{"compound": "Rb4Fe16SiAsTe14", "space_group": "P31m", "method": "ML-r²SCAN", "cohesive energy [eV/atom]": 3.50}
{"compound": "SrYPt₁₀", "space_group": "No. 47", "method": "ML-r²SCAN", "cohesive energy [eV/atom]": 5.93}